These calculated values have been blurred a little, so none is exact

| Compound | Symmetry | Case | Method | Remark | Result |
|---|---|---|---|---|---|
| monoclinic hafnium oxide | - | $\mathrm{Ti_{Hf}}$-$\mathrm{S_{O}}$ pair | approximate HSE | - | transition level above valence band (+4/+2) 1.84 eV |
| 4H-silicon carbide | - | $\mathrm{H_{i}}$-$\mathrm{C_{Si}}$ pair | approximate HSE | - | transition level above valence band (0/-1) 2.37 eV |
| gallium nitride | - | $\mathrm{F_{i}}$-$\mathrm{C_{N}}$ pair | approximate HSE | C_N–F_i can rearrange into a lower defect | transition level above valence band (0/-2) 1.64 eV |
| ordered Hf$_{0.5}$Zr$_{0.5}$O$_{2}$ | Pc | $\mathrm{W_{Hf}}$-$\mathrm{Mg_{Hf}}$ pair, ordered alloy phase | approximate HSE | the host may rearrange around Mg_Hf–W_Hf(+2) | transition level above valence band (+2/+1) 0.55 eV |